These calculated values have been blurred a little, so none is exact.

For a Si$_\text{Ga}$-S$_\text{As}$ pair in CuAu-type In$_{0.5}$Ga$_{0.5}$As (chemically ordered alloy), the complex binding energy (positive if bound) for neutral defects at the approximate HSE06 hybrid DFT level of theory is about -0.4 eV.
Approximate HSE06 hybrid DFT complex binding energy (positive if bound) for neutral defects for Hf on Si's site next to interstitial Cu in α-quartz SiO2 (P3221): 0.68 eV.
For N on O's site next to N on O's site in cubic Y2O3 (Ia-3), the complex binding energy (positive if bound) for neutral defects at the approximate HSE06 hybrid DFT level of theory is 0.85 eV.
Density functional theory with approximate HSE06 hybrid DFT puts the complex binding energy (positive if bound) for neutral defects for F on O's site next to interstitial H in monoclinic HfO2 (P21/c) at about 3.64 eV.
For the complex binding energy (positive if bound) for neutral defects for Mg on Ga's site next to a vacancy of O in β-Ga2O3 (C2/m), the approximate HSE06 hybrid DFT value is 2.00 eV.
The complex binding energy (positive if bound) for neutral defects that approximate HSE06 hybrid DFT assigns to N on O's site next to N on O's site in cubic Sc2O3 (Ia-3) is about 1.78 eV.
Within the approximate HSE06 hybrid DFT approximation, the complex binding energy (positive if bound) for neutral defects for a H$_\text{i}$-Te$_\text{P}$ pair in zinc-blende GaP takes the value 1.92 eV.
At the approximate HSE06 hybrid DFT level, the complex binding energy (positive if bound) for neutral defects for a V$_\text{Zr}$-Si$_\text{Hf}$ pair in ordered Hf$_{0.5}$Zr$_{0.5}$O$_2$ (Pc, no. 7, chemically ordered alloy) (remark: Si_Hf–v_Zr(0) can rearrange into a lower defect; the host may rearrange around Si_Hf–v_Zr(0); Si_Hf–v_Zr can rearrange into a lower defect; v_Zr(0) can rearrange into a lower defect; the host may rearrange around v_Zr(0); v_Zr can rearrange into a lower defect) is 0.63 eV.
Approximate HSE06 hybrid DFT complex binding energy (positive if bound) for neutral defects for Sb on Si's site next to interstitial Cl in diamond cubic Si (Fd-3m): about 0.37 eV.
Checked the approximate HSE06 hybrid DFT complex binding energy (positive if bound) for neutral defects for a Sc$_\text{Hf}$-Mg$_\text{Hf}$ pair in ferroelectric orthorhombic HfO$_2$ (remark: the host may rearrange around Mg_Hf(0)) and got 0.6 eV.
For reference, the approximate HSE06 hybrid DFT complex binding energy (positive if bound) for neutral defects for Zn on Sn's site next to Zn on Sn's site in rutile SnO2 (P42/mnm) (remark: the host may rearrange around Zn_Sn–Zn_Sn(0)) is about 2.11 eV.
Based on approximate HSE06 hybrid DFT, the complex binding energy (positive if bound) for neutral defects for a La$_\text{Zr}$-Ca$_\text{Zr}$ pair in m-ZrO$_2$ (remark: the host may rearrange around Ca_Zr–La_Zr(0); the host may rearrange around Ca_Zr(0)) is estimated at 0.79 eV.
With the approximate HSE06 hybrid DFT functional, the complex binding energy (positive if bound) for neutral defects for a Sc$_\text{Mg}$-B$_\text{Mg}$ pair in MgO (Fm$\bar{3}$m, no. 225) works out to 0.98 eV.
Method: approximate HSE06 hybrid DFT; property: complex binding energy (positive if bound) for neutral defects; structure: Mg on C's site next to P on C's site in C (Fd-3m); value: about 4.6 eV.
The complex binding energy (positive if bound) for neutral defects for a V$_\text{O}$-Zr$_\text{Ga}$ pair in beta-Ga$_2$O$_3$, according to approximate HSE06 hybrid DFT, is -0.9 eV.
Note on a V$_\text{Zr}$-V$_\text{O}$ pair in ZrSiO$_4$ (I4$_1$/amd, no. 141) (remark: the host may rearrange around v_Zr(0)): complex binding energy (positive if bound) for neutral defects with approximate HSE06 hybrid DFT is about 6.60 eV.
